Q: What does ML-DFT (r2SCAN) give for an AlMgO₅P(110) slab in P2₁/c (from the bulk band edges)?
A: The VBM depth below vacuum is 9.0 eV.

Q: What does ML-DFT (r2SCAN) give for amorphous As₀.₁₉Se₀.₇₄S₀.₀₇ (remark: a learned potential made the glass)?
A: The static dielectric constant is 9.

Task: estimate the ML-hybrid DFT (HSE06) result for amorphous Mg89Sr11 oxide (remark: a learned potential made the glass).
Answer: predicted Eg including tail states 4.3 eV

Task: estimate the ML-DFT (r2SCAN) result for B₄Co₂Sr₃ in P4/mmm.
Answer: predicted band gap 0.0 eV

Q: What does ML-DFT (r2SCAN) give for AgAl₃Cu₄ in Pmma?
A: The plasma frequency is 6.4 eV.

Q: What does ML-r2SCAN+rVV10 give for the cubic Ge(111)/monoclinic SrNb₂O₆(101) interface (remark: this method failed a lab check)?
A: The work of separation per unit area is 0.9 J/m^2.

Q: What does ML-r2SCAN with hybrid band edges give for the Si/a-Pr₀.₆Zr₀.₄O₁.₇ interface (remark: a learned potential made the glass; this method failed a lab check; 4f levels left out)?
A: The Ec(Pr₀.₆Zr₀.₄O₁.₇) - Ec(Si) is 1.7 eV.

Task: estimate the ML-HSE06+SOC result for the In₀.₆₈₇₅Ga₀.₃₁₂₅As/In₀.₃₁₂₅Al₀.₆₈₇₅P interface, (001) orientation, at the in-plane lattice constant of InP (remark: this method failed a lab check).
Answer: Ev(In₀.₆₈₇₅Ga₀.₃₁₂₅As) - Ev(In₀.₃₁₂₅Al₀.₆₈₇₅P) 0.6 eV

Task: estimate the ML-r2SCAN+rVV10 result for amorphous La₀.₆₁B₀.₃₉O₁.₅ (remark: a learned potential made the glass).
Answer: per-atom formation energy -3.4 eV per atom

Task: estimate the ML-r2SCAN+rVV10 result for the orthorhombic FeAl₆(111)/tetragonal SnO₂(100) interface (remark: this method failed a lab check).
Answer: work of separation per unit area 2.8 J/m^2

Q: What does ML-r2SCAN+rVV10 give for Ce₂K₃S₆Sc in C2/m?
A: The hole effective mass is 48 m_e.

Task: estimate the ML-r2SCAN+rVV10 with HSE06 band edges result for the fcc Cu(100)/cubic MgAl₂O₄(100) interface (remark: this method failed a lab check).
Answer: electron barrier height 3.1 eV

Task: estimate the ML-r2SCAN+rVV10 result for an As₃Cr₇Pt₈(221) slab in Cmmm.
Answer: surface formation energy 1.7 J/m^2

Task: estimate the ML-DFT (r2SCAN) result for S₁₄Si₂Y₆Zn in P3.
Answer: electronic dielectric constant 6.6

Q: What does ML-DFT (r2SCAN) give for Ag₇S₂Se₂ in Cm?
A: The predicted band gap is 0.0 eV.

Q: What does ML-r2SCAN+rVV10 give for the scheelite-type ZrGeO₄(001)/Hf₃GeO₈(001) (I4̄2m) interface (remark: this method failed a lab check)?
A: The work of separation per unit area is 3.0 J/m^2.